Predictions of a model fitted to DFT for real and hypothetical materials (not simulated directly).

| compound | symmetry | functional | intraband plasma frequency [eV] |
|---|---|---|---|
| rhombohedral SrNbNi | #148 | ML-r2SCAN meta-GGA | 2.49 |
| rhombohedral Cs<sub>3</sub>V<sub>7</sub>S<sub>14</sub> | #148 | ML-r2SCAN meta-GGA | 0.68 |
| tetragonal ZrTaMnRu | #99 | ML-r2SCAN meta-GGA | 3.46 |
| rhombohedral YMg<sub>2</sub>Al<sub>9</sub> | #166 | ML-r2SCAN meta-GGA | 5.43 |